At the ML-r2SCAN+rVV10 level, Ni(001) on LaInO3(001) (orthorhombic perovskite structure) (remark: this method failed a lab check) shows a work of adhesion (at most twice the metal's surface energy) of 2.13 J/m².
At the ML-r2SCAN+rVV10 level, the interface between palladium (111) and ditungsten boride (101) (CuAl2 type) (remark: this method failed a lab check) shows a work of adhesion (at most twice the metal's surface energy) of 3.68 J/m².